Estimates for ideal, clean interfaces

[ML-estimated r2SCAN+rVV10] R-3m KLaS2(0001) on F-43m ZnTe(111)A: work of separation = 0.3 J/m²
[ML-estimated r2SCAN+rVV10] trigonal Ag2F (10-10)/cubic NbO (100) stack: work of separation = 3.1 J/m²
[ML-estimated r2SCAN+rVV10] cubic ZrMo2 (110)/cubic TiIr3 (110) stack: work of separation = 6.4 J/m²
[ML-estimated r2SCAN+rVV10] P4/mmm MnAl(001) on R32 Ni3S2(10-11): work of separation = 2.9 J/m²
[ML-estimated r2SCAN+rVV10] hexagonal YB2 (10-11)/tetragonal Pt2Si (101) stack: work of separation = 2.8 J/m²
[ML-estimated r2SCAN+rVV10] rhombohedral Pt3Te4 (0001)/orthorhombic PtSi (100) stack: work of separation = 1.1 J/m²
[ML-estimated r2SCAN+rVV10] cubic TbMg (100)/tetragonal WO3 (001) stack (remark: this method failed a lab check: work of separation): work of separation = 4.4 J/m²
[ML-estimated r2SCAN+rVV10] cubic PrH2 (111)/tetragonal Nb5Se4 (100) stack: work of separation = 0.9 J/m²
[ML-estimated r2SCAN+rVV10] TaN (10-11) (P-6m2)/orthorhombic YScO3 (001) stack (remark: this method failed a lab check: work of separation): work of separation = 2.5 J/m²
[ML-estimated r2SCAN+rVV10] cubic PrMg2 (110)/hexagonal Tm (0001) stack: work of separation = 2.1 J/m²
[ML-estimated r2SCAN+rVV10] TaB (101) (CrB type)–Pb (111) interface (remark: this method has passed no lab check, and failed one on pairs that react): work of separation = 2 J/m²
[ML-estimated r2SCAN+rVV10] hexagonal CoSn (0001)/cubic YZn (111) stack: work of separation = 3.5 J/m²
[ML-estimated r2SCAN+rVV10] P63/mmc PtSb(10-10) on I-42m Ag2ZnSnS4(001) (remark: this method failed a lab check: work of separation): work of separation = 0.8 J/m²
[ML-estimated r2SCAN+rVV10] cubic Pt (100)/hexagonal ScTe (10-13) stack: work of separation = 4.1 J/m²
[ML-estimated r2SCAN+rVV10] Pm-3m TiRe(100) on Fm-3m PbTe(111) (remark: this method failed a lab check: work of separation): work of separation = 2.3 J/m²
[ML-estimated r2SCAN+rVV10] hexagonal NbSi2 (10-10)/tetragonal Bi2MgO6 (100) stack (remark: this method failed a lab check: work of separation): work of separation = 4.6 J/m²